Machine-learning estimates, not calculations

the cubic TaN(100)/Ca4Bi2O(001) interface was studied in ML-estimated r2SCAN+rVV10 (remark: this method failed a lab check: work of separation), where its work of interfacial separation equals 1 J m-2.
Within ML-estimated r2SCAN+rVV10, P63/mcm Ti5Si3(0001) on Fm-3m Ni(111) is found to have a work of interfacial separation of 4.4 J m-2.
Within ML-estimated r2SCAN+rVV10, the tetragonal YSi2(103)/GaP(110) interface (remark: this method failed a lab check: work of separation) is found to have a work of interfacial separation of 1 J m-2.
Within ML-estimated r2SCAN+rVV10, the YGe3(010)/Cu2CdSnS4(001) interface (remark: this method failed a lab check: work of separation) is found to have a work of interfacial separation of 2.2 J m-2.
Within ML-estimated r2SCAN+rVV10, the CaZn2As2(10-11)/AlN(10-10) interface is found to have a work of interfacial separation of 1.2 J m-2.
Within ML-estimated r2SCAN+rVV10, the Ni3Si(110)/AgBr(100) interface (remark: this method failed a lab check: work of separation) is found to have a work of interfacial separation of 1.6 J m-2.
Within ML-estimated r2SCAN+rVV10, Cmcm YSi(010) on P42/mnm Ti2N(111) is found to have a work of interfacial separation of 2 J m-2.
Within ML-estimated r2SCAN+rVV10, the Ta(111)/ZrN(100) interface is found to have a work of interfacial separation of 3.2 J m-2.
Within ML-estimated r2SCAN+rVV10, Fm-3m SnF3(111) on P-3m1 CaO2H2(0001) is found to have a work of interfacial separation of 0.4 J m-2.
Within ML-estimated r2SCAN+rVV10, the ZrRu(100)/Ag2SiO3(001) interface (remark: this method failed a lab check: work of separation) is found to have a work of interfacial separation of 3.6 J m-2.
the Ti5Te4(100)/BaSnO3(110) interface was studied in ML-estimated r2SCAN+rVV10 (remark: this method failed a lab check: work of separation), where its work of interfacial separation equals 0.9 J m-2.
the PtGe(011)/Sr(0001) interface was studied in ML-estimated r2SCAN+rVV10, where its work of interfacial separation equals 2.2 J m-2.
a Li(110)/B2O3(01−11) stack was studied in ML-estimated r2SCAN+rVV10 (remark: this method failed a lab check: a work of adhesion's change between two substrates), where its work of separation (WoS) equals 1 J m-2.
the ThGe(100)/BaBr2(100) interface was studied in ML-estimated r2SCAN+rVV10 (remark: this method failed a lab check: work of separation), where its work of interfacial separation equals 0.6 J m-2.
the TaNi3(001)/WSi2(101) interface was studied in ML-estimated r2SCAN+rVV10, where its work of interfacial separation equals 4.5 J m-2.
the TaN(10-10) (P-6m2)/tetragonal BaTiO3(110) interface was studied in ML-estimated r2SCAN+rVV10 (remark: this method failed a lab check: work of separation), where its work of interfacial separation equals 1.3 J m-2.
the AuSn(0001)/NaF(100) interface was studied in ML-estimated r2SCAN+rVV10 (remark: this method failed a lab check: work of separation), where its work of interfacial separation equals 0.3 J m-2.
Within ML-estimated r2SCAN+rVV10, the Pd(111)/Ba3W2O9(01-12) interface (remark: this method failed a lab check: work of separation) is found to have a work of interfacial separation of 0.8 J m-2.
Within ML-estimated r2SCAN+rVV10, P-3m1 Sc2C(0001) on Fm-3m CaTe(100) (remark: this method failed a lab check: work of separation) is found to have a work of interfacial separation of 1 J m-2.
Within ML-estimated r2SCAN+rVV10, the V3Sn(100)/rhombohedral InSe(0001) interface (remark: this method failed a lab check: work of separation) is found to have a work of interfacial separation of 1.5 J m-2.
Within ML-estimated r2SCAN+rVV10, the Cu3Au(110)/Sr3GeO(100) interface (remark: this method failed a lab check: work of separation) is found to have a work of interfacial separation of 1.7 J m-2.
a W(110)/YPO4(100) stack was studied in ML-estimated r2SCAN+rVV10 (remark: this method failed a lab check: a work of adhesion's change between two substrates), where its work of separation (WoS) equals 1 J m-2.
the TaN(11-20) (P-6m2)/V3Sn(100) interface was studied in ML-estimated r2SCAN+rVV10, where its work of interfacial separation equals 4.7 J m-2.
the PbBi2S4(001)/BiOCl(001) interface was studied in ML-estimated r2SCAN+rVV10, where its work of interfacial separation equals 0.3 J m-2.
a Pt3Sn(111)/LiAlO2(100) stack was studied in ML-estimated r2SCAN+rVV10 (remark: this method failed a lab check: a work of adhesion's change between two substrates), where its work of separation (WoS) equals 0.7 J m-2.
the Pt2Ge(10-10)/Ti2N(111) interface was studied in ML-estimated r2SCAN+rVV10, where its work of interfacial separation equals 4.4 J m-2.
Within ML-estimated r2SCAN+rVV10, P42/mnm Ti2N(110) on Cmcm Zr3AlN(001) is found to have a work of interfacial separation of 3.5 J m-2.
Within ML-estimated r2SCAN+rVV10, the SrPd2(110)/Zr5Te4(110) interface is found to have a work of interfacial separation of 1.8 J m-2.
P63/mmc Ru(0001) on Pm-3m HoHg(111) was studied in ML-estimated r2SCAN+rVV10, where its work of interfacial separation equals 3.3 J m-2.
the Hf3Al3C5(0001)/PrPt2(111) interface was studied in ML-estimated r2SCAN+rVV10, where its work of interfacial separation equals 3.4 J m-2.
Within ML-estimated r2SCAN+rVV10, the NbRu(101)/RuAl2(111) interface (remark: this method failed a lab check: work of separation) is found to have a work of interfacial separation of 3.5 J m-2.
Within ML-estimated r2SCAN+rVV10, the NiSb2(101)/TmIn3(110) interface is found to have a work of interfacial separation of 1.6 J m-2.